Estimates, from a fitted model

Columns: ML-estimated elastic constant C12 [GPa]; ML-estimated highest zone-center phonon frequency [cm⁻¹]; ML-estimated fusion temperature [kelvin]; ML-estimated θ_D [K]
Sr0.6Ca0.4O (Fm-3m): 54 384 2573 486
Se₀.₉₄As₀.₀₆: 8.5 306 490 154
niobium germanide (Nb₃.₀₈Ge₀.₉₂): 116 209 2217 303
silver manganese selenide (Ag₂Mn₃Se₄): 36.1 226 1198 182
Co₂SiHg₄: 73 369 818 185
C₂As₃: 18.6 1147 686 206
chromium rhenium oxide (Cr₀.₃Re₀.₇O₂): 226 801 1864 535
V0.92Cr0.08: 125 296 1945 405
Al-Co-W-Ti compound Al₀.₈Co₆.₃₂W₀.₈₂₇₂Ti₀.₀₅₂₈: 169 314 1536 451
manganese nickel germanide (Mn₃Ni₂Ge₄): 67 296 1141 373
MgLa4Hf: 27.1 167 1037 160
vanadium sulfide (V₂S) (#227): 110 432 1944 501
Ga₀.₉Al₀.₁AsO₄: 21.7 991 1135 335
Ag₀.₉₂H₀.₀₈Cl: 36.5 420 613 136
Fe-Co compound Fe₁.₄₅Co₄.₅₅: 155 281 1679 438
TiSi₀.₁₃₆₅C₀.₇₇₃₅: 104 714 2725 824
Nb-W compound Nb₀.₉₇W₀.₀₃: 133 222 2669 270
zirconium silicide (ZrSi₁₂): 56 476 1294 544
Pt-Zn compound PtZn₂: 103 206 1234 266
Yb0.95Sr0.05: 14.4 124 1045 117
SrH₂O₂: 29.1 3942 1016 337
K₀.₇Kr₀.₃ (#225): 4.20 179 461 109
LaNi₂B₂Al (#139): 95 662 1703 484
Lu-Pt compound LuPt₂ (#227): 142 222 2426 247
AgSe: 36.7 201 867 152
Co3Ge: 141 275 1351 391
cobalt iron oxide (Co₁.₂₈Fe₁.₇₂O₄): 147 642 1724 520
SiCl6: 4.02 645 226 153
La-Rh compound LaRh₅: 135 247 1994 316
WN₀.₅Sb₀.₅: 140 650 1795 270
Mo₃Sb₆.₀₃Te₀.₉₇: 74 270 1455 280
gallium nitride (Ga₄N) (#221): 51 448 699 312